ekanite (Ca2ThSi8O20), substitutional Li impurity at the Ca site
functional: ML-r²SCAN with HSE06 band edges
remark: further charges may be stable
transition level above valence band (0/-1): 2.1 eV

B1 Be2 Cu1 S4 (Pmc2_1, #26), temperature: 300
functional: ML-r2SCAN meta-GGA
mean lattice thermal conductivity with one isotope of each element at 300 K by the Boltzmann equation in r2SCAN: 17 W/(m K)

Ba1 Fe3 Ga6 (P-3m1, #164)
functional: ML-r2SCAN meta-GGA
energy of formation: -0.1 eV/atom

amorphous SiO2/HfO2 with an oxide layer of 75% Sr and 25% Zr
functional: ML-r2SCAN meta-GGA
remark: a learned potential made the glass; this method failed a lab check; the HfO2 is largely crystalline
threshold shift: -0.95 V

CaCr2As2 (I4/mmm)
functional: ML-r2SCAN meta-GGA
bulk modulus: 61 GPa

Cs2Rb4Au8Se3S6 (P-1), neutral Au vacancy, Au-rich
functional: ML-r2SCAN meta-GGA
defect formation energy: 1.1 eV

Pt (Fm-3m), dilute Ti solute
functional: ML-r2SCAN meta-GGA
heat of solution from its element: -4.1 eV

Ba1 O6 Rh1 Ru1(10-11) surface (P312, #149)
functional: ML-r2SCAN meta-GGA
surface energy: 0.7 J/m2

F6 Ga1 In1 Sn1 (P3m1, #156)
functional: ML-HSE06 hybrid DFT
estimated band gap: 4.1 eV

ScCo on 4H-SiC(0001)
functional: ML-r²SCAN with HSE06 band edges
remark: this method failed a lab check
electron barrier: 1.3 eV

single-layer antimonene on a Pd(110) electrode
functional: ML-r²SCAN+rVV10 with HSE06 band edges
remark: this method failed a lab check
electron barrier: 1.0 eV

cubic SrZrO3(100)/AgCd2GaS4(110), coincidence cell 2
functional: ML-r²SCAN+rVV10 with HSE06 band edges
valence offset (film less substrate): -1.0 eV

TiAl3(101)/IrSb3(110) contact
functional: ML-r²SCAN+rVV10 with HSE06 band edges
remark: this method failed a lab check
electron barrier: 0.7 eV

MgAl2TiO6 (P63mc), (10-11) surface
functional: ML-r2SCAN meta-GGA
surface energy: 1.5 J/m2

amorphous Mg72Zn15La13 oxide
functional: ML-r2SCAN meta-GGA
remark: a learned potential made the glass
static dielectric constant: 13

Cs2 Mn1 Sn1 Te4(130) surface (Fddd, #70), from the bulk band edges
functional: ML-HSE06 hybrid DFT
ionization energy: 4.9 eV

K1 O4 V2 (Pnma, #62)
functional: ML-r²SCAN+U
shear modulus: 68 GPa

GaN channel with an a-Si0.8Nd0.2O1.9 dielectric
functional: ML-r²SCAN with hybrid band edges
remark: a learned potential made the glass; this method failed a lab check; 4f levels left out
electron barrier: 3.5 eV

Ca3 O26 S6 Ti2 (P2_12_12_1, #19)
functional: ML-HSE06 hybrid DFT
electronic permittivity: 2.7

Te(NbO4)(OH) (P-1)
functional: ML-r2SCAN meta-GGA
estimated band gap: 3.2 eV

F6 Pb1 Si1 (C2/c, #15)
functional: ML-HSE06 hybrid DFT
electronic permittivity: 2.5

Si5 Ta4 Y10 Zn1(001) surface (P2_1/m, #11)
functional: ML-r2SCAN meta-GGA
surface energy: 1.1 J/m2

amorphous Mo71Nb24Hf5 oxide
functional: ML-r²SCAN with HSE06's shift
remark: a learned potential made the glass; this method failed a lab check
estimated Tauc gap: 3.9 eV

Hg2 S3 Zn1 (Cc, #9), S-site vacancy
functional: ML-r²SCAN with HSE06 band edges
remark: further charges may be stable
transition level above valence band (0/-1): 1.3 eV

As4 Co1 Fe1 Rh1 Sb1 (P2_1/c, #14)
functional: ML-r²SCAN+rVV10
shear modulus: 81 GPa

Au3Sr on a-HfO2, with 7 O/nm² at the interface
functional: ML-r2SCAN meta-GGA
remark: a learned potential made the glass
unrelaxed work of separation: 3.1 J/m²

Mg0.1875Zn0.8125O/Al0.25Ga0.75N on ZnO(10−10)
functional: ML-HSE06 + spin-orbit coupling
remark: this method failed a lab check
hole barrier from the first layer into the second: 0.0 eV

La2PtGa2 (C2/m)
functional: ML-HSE06 hybrid DFT
estimated band gap: 0.0 eV

InAs/MgS heterojunction on a (001) GaP substrate
functional: ML-HSE06 + spin-orbit coupling
remark: this method failed a lab check
electron barrier from the first layer into the second: 1.1 eV

Ti3V on a-Al2O3
functional: ML-r2SCAN meta-GGA
remark: a learned potential made the glass; this method failed a lab check
effective work function: 3.7 eV

Sr2MgTe3 (Pnma)
functional: ML-r2SCAN meta-GGA
mean electron mass: 0.4 m_e

Sr5Mn6Sn5S24 (R3m)
functional: ML-HSE06 hybrid DFT
estimated band gap: 0.1 eV